Read every value below as a machine-learned estimate of what the stated method would give, not as a calculation or measurement. Some random noise has been added.

Note on SiGe with Nb substituting for Si sitting right next to one P atom in place of a host Ge atom: pair binding energy (neutral charge states, negative if unbound) with ML-estimated HSE06 is 1.06 eV.
What does ML-estimated HSE06 give for the complex binding energy (sum of the two neutral formation energies minus that of the neutral pair) of a pair of adjacent defects in monolayer WS2 comprising the V_W defect and one Sn atom in place of a host W atom? 1.1 eV.
This section concerns F at a site normally held by Se as a nearest neighbour of F on the Se sublattice in monolayer WSe2, whose defect-pair binding energy (all species neutral, positive for attraction) in ML-estimated HSE06 is about 1.3 eV.
According to ML-estimated r2SCAN, the work of separation (relaxed, with the impurity staying on whichever surface gives the lower energy) for Os(0001) deposited over 6.8 atoms of H per square nanometre on Nb2O5(110) (B-type pentoxide structure) (remark: not checked against measurements) equals 1.0 J/m2.
The ML-estimated HSE06 data give the defect binding energy (pair and separate parts all uncharged, positive means bound) for substitutional H on the S site with the Ag interstitial as its nearest neighbour in bulk 2H-WS2 as about 1.7 eV.
Applied to the Au(111)-on-SiC(110) (zinc blende structure) interface carrying 1.1e15 atoms/cm² of H (remark: not checked against measurements), ML-estimated r2SCAN gives the relaxed work of adhesion as about 0.0 J/m².
The short answer is that the ML-estimated r2SCAN relaxed work of separation for Ag(111) bonded to W2C(101) (ζ-Fe2N structure) with C at a dose of 8.2e14 cm^-2 in between (remark: not checked against measurements) is about 1.4 J/m2.
We consider the 1NN complex of an interstitial Ta atom with Pt at a site normally held by Ge in Ge (Fd-3m), for which the ML-estimated HSE06 pairing energy (isolated neutral defects minus neutral pair, positive if bound) is about 2.0 eV.
When the vacancy-centred Zn3V cluster in Ge after capturing the Zn interstitial (remark: all defects neutral) is treated with ML-estimated HSE06, the interstitial trapping energy is 2.72 eV.
